Surrogate-model predictions

Pm-3n V3Ge(110) on P3221 SiO2(01-11) by ML-r2SCAN+rVV10 (remark: this method failed a lab check: work of separation) → work of separation 2.77 J/m²
TaSi₂(0001)–Cr(110) interface by ML-r2SCAN+rVV10 (remark: this method has passed no lab check, and failed one on pairs that react) → work of separation 4.59 J/m²
PbTe(111) covered by SnO₂(110) by ML-r2SCAN+rVV10 → work of separation 0.58 J/m²
MoP₂(111) covered by V₃Sb(110) by ML-r2SCAN+rVV10 → work of separation 4.85 J/m²
1T'-MoTe₂(001) covered by Sc₃InN(111) by ML-r2SCAN+rVV10 → work of separation 1.37 J/m²
Rb₂SnCl₆(111) covered by PdTe(0001) by ML-r2SCAN+rVV10 (remark: this method failed a lab check: work of separation) → work of separation 0.2 J/m²
Ni₃C(101̄4) covered by Pt₂Ge(101̄1) by ML-r2SCAN+rVV10 → work of separation 3.95 J/m²
P-3m1 ZrTe2(0001) on P63/m Si3N4(0001) by ML-r2SCAN+rVV10 (remark: this method failed a lab check: work of separation) → work of separation 0.48 J/m²
BaSnO₃(110) covered by PtCoO₂(011̄2) by ML-r2SCAN+rVV10 (remark: this method failed a lab check: work of separation) → work of separation 1.29 J/m²
ErMg(111) covered by Ag(111) by ML-r2SCAN+rVV10 → work of separation 2.21 J/m²
AlF₃(101̄4) covered by MgTe₂(110) by ML-r2SCAN+rVV10 → work of separation 0.76 J/m²
P4/mmm MnPt(101) on Pnma PbBr2(001) by ML-r2SCAN+rVV10 (remark: this method failed a lab check: work of separation) → work of separation 0.75 J/m²
Co₂Si(001) covered by HfRu(100) by ML-r2SCAN+rVV10 → work of separation 4.73 J/m²
Pd(001) on NiSi(011) (MnP structure) by ML-r2SCAN+rVV10 (remark: this method has passed no lab check, and failed one on pairs that react) → work of separation 4.28 J/m²
Re(101̄0) covered by YbIn(111) by ML-r2SCAN+rVV10 → work of separation 3.16 J/m²
P-3m1 PdTe2(0001) on P63/mmc Zr3Al3C5(0001) by ML-r2SCAN+rVV10 → work of separation 1.75 J/m²
HfRu(100) covered by AlB2-type YSi₂(101̄0) by ML-r2SCAN+rVV10 → work of separation 4.41 J/m²
LaOCl(001) covered by hexagonal Co(101̄0) by ML-r2SCAN+rVV10 (remark: this method failed a lab check: work of separation) → work of separation 0.61 J/m²
LiPd(101̄0) covered by SrMg(100) by ML-r2SCAN+rVV10 → work of separation 2.82 J/m²
cubic La(111) covered by Nb₅Se₄(110) by ML-r2SCAN+rVV10 → work of separation 1.91 J/m²
Na(100) covered by MoP(101̄0) by ML-r2SCAN+rVV10 → work of separation 1.72 J/m²
CsPbCl₃(100) covered by CoGe(001) by ML-r2SCAN+rVV10 (remark: this method failed a lab check: work of separation) → work of separation 1.33 J/m²
Mg₂PN₃(100) covered by LaRh₂(111) by ML-r2SCAN+rVV10 (remark: this method failed a lab check: work of separation) → work of separation 1.59 J/m²
Cmcm ZrSi(001) on P63/mmc La(0001) by ML-r2SCAN+rVV10 → work of separation 2.49 J/m²